Estimated by a model fitted to DFT

crystal & symmetry & system & method & result \\
\hline
Sc2O3 & Ia-3 & Br migration by the interstitial mechanism, bixbyite, charge +3 & estimated HSE06 & migration barrier 1.86 eV \\
InGaZnO4 & P2/m & mobile interstitial Y with charge +3, ordered crystalline & surrogate r2SCAN & migration barrier 1.49 eV \\
zinc-blende ZnSe & - & 0 state of interstitially diffusing Fe & estimated r2SCAN & migration barrier 0.53 eV \\
CdTe & F-43m & vanadium migration by the interstitial mechanism, zinc-blende, charge 0 & ML-r²SCAN & migration barrier 0.77 eV \\
zinc-blende AlAs & - & interstitial Zr atom carrying total charge +4 & ML-predicted HSE06 & energy barrier for diffusion (excluding formation) 2.19 eV \\
ZnTe & - & interstitially diffusing Co [+1], zinc-blende & ML-predicted HSE06 & hopping barrier for long-range diffusion 0.5 eV \\
Ir & - & Au_Ir–V_Ir complex, fcc & ML-r2SCAN & migration barrier 2.48 eV \\
rhombohedral LaAlO3 & - & interstitial Sb with charge +1 & ML-predicted r2SCAN & migration enthalpy 1.12 eV \\
TiO2 & I41/amd & Zn hopping via vacancies, anatase, on Ti's site, paired with a vacancy of Ti, charge -6 & ML-predicted HSE06 & migration enthalpy 2.08 eV \\
LiTaO3 & R3c & H atom at an interstitial site in the -1 charge state, rhombohedral & estimated HSE06 & hopping barrier for long-range diffusion 0.76 eV \\
cubic Y$_{3}$Al$_{5}$O$_{12}$ & Ia$\bar{3}$d & migration of the vanadium interstitial, garnet, 2+ charge state & ML-r2SCAN & migration barrier 1.21 eV \\
monoclinic HfO2 & - & As(i) in the +1 charge state & surrogate r2SCAN & long-range migration barrier 2.72 eV \\
Rh & - & Cl_Rh–V_Rh complex, fcc & ML-estimated r2SCAN & hopping barrier for long-range diffusion 1.24 eV \\
CaF2 & Fm-3m & +3 state of mobile interstitial Cr, fluorite-type & ML-HSE06 & hopping barrier for long-range diffusion 2.3 eV \\
θ-Al2O3 & - & Sc atom at an interstitial site with charge +3 & ML-r2SCAN & hopping barrier for long-range diffusion 1.14 eV \\
La2O3 & - & Nb_La–V_La pair, q = -1, hexagonal & surrogate r2SCAN & migration energy 2.07 eV \\
Si2N2O & Cmc21 & migration of interstitial B, orthorhombic, charge 0 & ML-estimated r2SCAN & migration enthalpy 2.06 eV \\
SnO & P4/nmm & +2 state of mobile interstitial Ag, tetragonal & estimated r2SCAN & rate-limiting migration barrier 0.52 eV \\
WSe2 & P63/mmc & interstitial Ti diffusion, bulk 2H, charge 0 & ML-estimated r2SCAN & activation energy for migration 1.49 eV \\
SiC & F-43m & mobile interstitial Co, q = +1, 3C & surrogate r2SCAN & diffusion barrier 2.76 eV \\
Y2O3 & Ia-3 & S_i in charge state -2, bixbyite & ML-estimated r2SCAN & hopping barrier for long-range diffusion 1.63 eV \\
SiGe, ordered as zinc blende (the real alloy is random) & - & Ru_i in the +1 charge state & estimated r2SCAN & migration barrier 0.99 eV \\
Hf0.5Zr0.5O2 in hafnia's polar orthorhombic form, with Hf and Zr in alternate (001) planes & - & Fe in interstitial configuration with charge 0 & estimated r2SCAN & migration barrier 1.54 eV \\
GaSb & F-43m & interstitial Hf diffusion, zinc-blende, charge +4 & estimated r2SCAN & hopping barrier for long-range diffusion 1.7 eV \\
Si & - & interstitially diffusing Al carrying total charge +3, diamond-cubic & ML-predicted r2SCAN & migration barrier 1.01 eV \\
BeO & P63mc & I hopping via vacancies, wurtzite, on O's site, paired with a vacancy of O, charge +1 & estimated r2SCAN & diffusion barrier 5.12 eV \\
ZnS & F-43m & W migration by the interstitial mechanism, zinc-blende, charge +2 & ML-estimated HSE06 & migration barrier 1.31 eV \\
GaP & F-43m & interstitial Hf, q = +1, zinc-blende & ML-estimated r2SCAN & migration energy 1.91 eV \\
GaAs & F-43m & Ta_i [+2], zinc-blende & ML-predicted r2SCAN & migration enthalpy 1.9 eV \\
Si3N4 & - & mobile interstitial Te in the +1 charge state, β-phase & ML-r2SCAN & hopping barrier for long-range diffusion 0.23 eV \\
GeO2 & P3121 & Sb migration by the interstitial mechanism, α-quartz, charge -1 & surrogate r2SCAN & diffusion barrier 1.16 eV \\
MgO & - & Se on interstitial sites in the 0 charge state, rock-salt & estimated r2SCAN & activation energy for migration 1.1 eV \\